Machine-learning estimates, not calculations

With estimated DFT-HSE06, we obtain for a pair made of a substitutional indium impurity at the hafnium site and a substitutional niobium impurity at the hafnium site (In(Hf)–Nb(Hf)) in monoclinic HfO2 (P21/c) a binding energy (positive if they attract) (In_Hf(-1) + Nb_Hf(+1) → In_Hf–Nb_Hf(0)) of 0.34 eV.
Calculations on a pair made of gold on a lattice site and zinc on a lattice site (Au(Si)–Zn(Si)) in c-Si with surrogate DFT-HSE06 (remark: shallow levels aren't counted) yield a transition level below conduction band (-1/-2) of 0.03 eV.
Calculations on hafnium diffusing interstitially in SiC (P63mc) (4H, 2+ charge state) with ML-estimated DFT-HSE06 yield a migration barrier of 2.31 eV.
With ML-DFT-HSE06, we obtain for a pair made of a substitutional yttrium impurity at the titanium site and chromium at an interstitial site (Y(Ti)–Cr(i)) in anatase TiO2 (remark: shallow levels aren't counted) a transition level above valence band (+1/0) of 2.81 eV.
With ML-estimated DFT-HSE06, we obtain for a pair made of chromium at an interstitial site and nitrogen at an interstitial site (Cr(i)–N(i)) in m-ZrO2 (remark: shallow levels aren't counted) a transition level above valence band (+2/+1) of 2.08 eV.
Calculations on hafnium diffusing interstitially in ZrSiO4 (I41/amd) (zircon-type, 2+ charge state) with ML-estimated DFT-r2SCAN yield a migration barrier of 0.72 eV.
Calculations on a pair made of a substitutional lithium impurity at the silicon site and a substitutional yttrium impurity at the silicon site (Li(Si)–Y(Si)) in low quartz (SiO2) with estimated DFT-HSE06 yield a binding energy (positive if they attract) (between neutral defects) of 3.28 eV.
With ML-predicted DFT-HSE06, we obtain for a pair made of a substitutional silicon impurity at the aluminum site and nitrogen at an interstitial site (Si(Al)–N(i)) in θ-Al2O3 a binding energy (positive if they attract) (Si_Al(+1) + N_i(0) → Si_Al–N_i(+1)) of 0.15 eV.
Calculations on a pair made of a substitutional cadmium impurity at the gallium site and the nitrogen self-interstitial (Cd(Ga)–N(i)) in wurtzite GaN with estimated DFT-HSE06 (remark: shallow levels aren't counted) yield a transition level above valence band (+2/+1) of 0.79 eV.
With ML-estimated DFT-HSE06, we obtain for a pair made of a substitutional aluminum impurity at the germanium site and a substitutional arsenic impurity at the germanium site (Al(Ge)–As(Ge)) in hexagonal GeO2 a binding energy (positive if they attract) (Al_Ge(-1) + As_Ge(-1) → Al_Ge–As_Ge(-2)) of -0.39 eV.
With ML-estimated DFT-HSE06, we obtain for indium diffusing interstitially in MoS2 (P63/mmc) (bulk 2H, 3+ charge state) a migration barrier of 1.31 eV.
Calculations on a pair made of a substitutional indium impurity at the hafnium site and a substitutional titanium impurity at the zirconium site (In(Hf)–Ti(Zr)) in ordered Hf0.5Zr0.5O2 (Pc) (an ordered alloy) with ML-DFT-HSE06 (remark: shallow levels aren't counted) yield a transition level above valence band (-1/-2) of 3.98 eV.